{"compound": "PbTi0.5Sn0.5O3/Sr0.5Ba0.5ZrO3 heterojunction, (001) orientation, at the in-plane lattice constant of BaSn0.5Ti0.5O3", "method": "an ML model of a dielectric-dependent hybrid + SOC", "remark": "this method failed a lab check", "valence-band offset (PbSn0.5Ti0.5O3 minus Ba0.5Sr0.5ZrO3) [eV]": 1.1}
{"compound": "β-In0.25Ga1.75O3/β-AlIn0.5Ga0.5O3 on β-Al0.75In0.5Ga0.75O3(−201)", "method": "an ML model of a dielectric-dependent hybrid + SOC", "remark": "this method failed a lab check", "valence-band offset (β-In0.25Ga1.75O3 minus β-AlIn0.5Ga0.5O3) [eV]": 0.0}
{"compound": "β-Ga0.75Al1.25O3/β-Ga1.5Al0.5O3 heterojunction, (010) orientation, at the in-plane lattice constant of β-In0.25Ga1.75O3", "method": "an ML model of a dielectric-dependent hybrid + SOC", "remark": "this method failed a lab check", "valence-band offset (β-Al1.25Ga0.75O3 minus β-Al0.5Ga1.5O3) [eV]": -0.1}
{"compound": "LaSc0.75Ga0.25O3/BiLuO3 heterojunction, (001) orientation, at the in-plane lattice constant of PbHfO3", "method": "an ML model of a dielectric-dependent hybrid + SOC", "remark": "this method failed a lab check", "valence-band offset (LaGa0.25Sc0.75O3 minus BiLuO3) [eV]": -1.0}
{"compound": "NaNbO3/AgTaO3 heterojunction, (001) orientation, at the in-plane lattice constant of Sr0.5Ca0.5SnO3", "method": "an ML model of a dielectric-dependent hybrid + SOC", "remark": "this method failed a lab check", "valence-band offset (NaNbO3 minus AgTaO3) [eV]": -0.5}
{"compound": "BaSnO3/BiLuO3 on AgNbO3(001)", "method": "an ML model of a dielectric-dependent hybrid + SOC", "remark": "this method failed a lab check", "valence-band offset (BaSnO3 minus BiLuO3) [eV]": -1.9}
{"compound": "KNbO3/BiAlO3 heterojunction, (001) orientation, at the in-plane lattice constant of Ba0.5Sr0.5Sn0.25Ti0.75O3", "method": "an ML model of a dielectric-dependent hybrid + SOC", "remark": "this method failed a lab check", "valence-band offset (KNbO3 minus BiAlO3) [eV]": -0.4}
{"compound": "LaYO3/Sr0.5Ba0.5ZrO3 heterojunction, (001) orientation, at the in-plane lattice constant of SrZr0.75Hf0.25O3", "method": "an ML model of a dielectric-dependent hybrid + SOC", "remark": "this method failed a lab check", "valence-band offset (LaYO3 minus Ba0.5Sr0.5ZrO3) [eV]": 0.4}